Machine-learning estimates, not calculations

A hydrogen interstitial defect next to substitutional gallium on the aluminum site in wurtzite AlN was studied in surrogate DFT-HSE06, where its E_bind (E_F at the CBM, positive means attraction) equals 0.06 eV.

Co migration by the vacancy mechanism in Ge (Fd-3m) (diamond-cubic, on Ge's site, paired with a vacancy of Ge, charge 0) was studied in estimated DFT-HSE06, where its migration barrier equals 0.95 eV.